Machine-learning estimates, not calculations

At the surrogate r2SCAN+rVV10 level, SiO2(001) [I-42d] on a Ca3SnO(100) substrate shows a work of separation of 2.04 J/m².

At the surrogate r2SCAN+rVV10 level, Fm-3m Tl2PtCl6(110) on Fd-3m Si(110) shows a work of separation of 1.14 J/m².

At the surrogate r2SCAN+rVV10 level, Pm-3m ZrIr3(100) on Pca21 Bi2MoO6(110) (remark: this method failed a lab check: work of separation) shows a work of separation of 2.15 J/m².

According to surrogate r2SCAN+rVV10, Cu(110) on a RbIO3(11-20) substrate (remark: this method failed a lab check: work of separation) has a work of separation of 1.01 J/m².

At the surrogate r2SCAN+rVV10 level, a Li(110)/MoB2(10−14) stack (remark: this method has passed no lab check, and failed one on pairs that react) shows a work of separation of 2.47 J/m².

At the surrogate r2SCAN+rVV10 level, TaIr3(100) on a FeP2(101) substrate (remark: this method failed a lab check: work of separation) shows a work of separation of 5.1 J/m².

At the surrogate r2SCAN+rVV10 level, CsAgO(101) on a WSe2(0001) substrate shows a work of separation of 0.21 J/m².

According to surrogate r2SCAN+rVV10, MoGe2(001) on a PtTe2(0001) substrate has a work of separation of 1.4 J/m².

At the surrogate r2SCAN+rVV10 level, I-4 ZnGa2S4(100) on I-42d CaGeN2(110) shows a work of separation of 0.51 J/m².

At the surrogate r2SCAN+rVV10 level, IrSi(010) on a TiIr3(110) substrate shows a work of separation of 4.44 J/m².

At the surrogate r2SCAN+rVV10 level, LiGa(100) on a TaB2(10-12) substrate shows a work of separation of 2.95 J/m².

At the surrogate r2SCAN+rVV10 level, P4/mmm PdHg(111) on Pm-3n Cr3Si(100) shows a work of separation of 3.18 J/m².